Please note that all values here are machine-learned estimates of the indicated method's results, not actual calculations or measurements. Some random noise has been added.

Within the ML-estimated HSE06 approximation, the binding energy Eb (positive if bound) for neutral defects for a Cl–Ni defect pair (Cl(O)–Ni(i)) in rutile (titanium(IV) oxide) takes the value -0.2 eV.
ML-estimated HSE06 | the complex formed by an antimony substitutional on oxygen and a bromine substitutional on oxygen in rutile titania | binding energy (positive if they attract) (between neutral defects) | 0.9 eV
With the ML-estimated HSE06 functional, the binding energy (positive if bound) for neutral pair from neutral constituents for Ta_{Ge}–W_{Ge} in α-quartz GeO₂ (P3₁21) works out to 2.43 eV.
The table lists the ML-estimated r2SCAN segregation energy (negative when the best interface site is more stable than a site inside the semiconductor) for the Ni₄B₃/Si(001) heterointerface hosting one N atom in an interstitial position (remark: an idealized interface) as about -1.99 eV.
For the Zr interstitial at the TiB/Si(110) interface (remark: an idealized interface), the interfacial segregation energy expected from ML-estimated r2SCAN is -2.1 eV.
The ML-estimated HSE06 number for the binding energy (positive if they attract) (between neutral defects) of the C_{Zn}–Bi_{S} complex in zinc-blende ZnS is 3.9 eV.
For Cr on Ge's site next to Re on Ge's site in diamond-cubic Ge (Fd-3m), the ML-estimated HSE06 association energy (energy released on pairing) for neutral pair from neutral constituents is about 1.41 eV.
The ML-estimated HSE06 data give the complex binding energy (neutral pair from neutral constituents, positive means attraction) for a complex of substitutional Fe on the Sn site and substitutional N on the O site in tetragonal tin(II) oxide as 0.72 eV.
Turning to interstitial B in the interfacial region of Y₃Si₅/Ge(001) (remark: an idealized interface), the ML-estimated r2SCAN energy of segregation (dopant at the optimal interface site minus dopant in the semiconductor) amounts to about -3.9 eV.
